Surrogate-model predictions

β-Si3N4, C_N bound to a nearest-neighbour N vacancy, q = 0 / ML-estimated r2SCAN / activation energy for migration 4.79 eV